{"formula": "LiSiAsTe", "sg": "Pca21", "case": "I on Te's site, in the growth that favours it most", "xc": "ML-r2SCAN+rVV10 with HSE06 band edges", "remark": "further charges may be stable", "formation energy at the VBM for charge state 0 [eV]": 1.93}
{"formula": "LaMgIn3", "sg": "Pnma", "xc": "ML-r²SCAN", "reflectance at the dip minimum [%]": 59.6}
{"formula": "C₄H₄F₅N", "sg": "P-1", "xc": "ML-r2SCAN+rVV10", "volumetric mass density [g cm⁻³]": 1.85}
{"formula": "MnNi2", "sg": "P4/mmm", "xc": "ML-r²SCAN", "reflectivity for light of wavelength 650 nm [%]": 56.9}
{"formula": "strontium calcium gold oxide (Sr₄CaAu₂O₈)", "sg": "I4/mmm", "xc": "ML-r²SCAN", "ionic part of the relative permittivity": 9.7}
{"formula": "NaC2O3Ta2H3", "sg": "P-1", "xc": "ML-r²SCAN", "ω_LO,max at Γ [cm^-1]": 3391}
{"formula": "SrP₂O₄", "sg": "Pbcm", "case": "neutral vacancy on the oxygen sublattice, O-rich limit", "xc": "ML-r²SCAN", "change in total magnetization [μB]": 0.00}
{"formula": "yttrium molybdenum fluoride (YMoF₆)", "sg": "R-3", "case": "evaluated at temperature T = 300 K", "xc": "ML-r2SCAN+U", "constant-volume heat capacity [MJ/(m³ K)]": 2.07}
{"formula": "Co₄Se₂O₈F₇", "sg": "P4₂/mmc", "xc": "ML-r2SCAN+U", "ω_LO,max at Γ [cm^-1]": 960}
{"formula": "silver mercury gallium sulfide (AgHgGaS₃)", "sg": "Cm", "xc": "ML-r²SCAN", "Froehlich coupling parameter of the electron polaron": 0.49}
{"formula": "Zr-Pt-Au compound Zr₄PtAu", "sg": "P4/mcc", "xc": "ML-r²SCAN", "universal anisotropy index A^U": 2.29}
{"formula": "barium magnesium beryllium telluride (Ba₈MgBeTe₁₀)", "sg": "P-1", "case": "evaluated at temperature T = 300 K", "xc": "ML-r2SCAN+rVV10", "median τ of heat-carrying phonons [ps]": 11.1}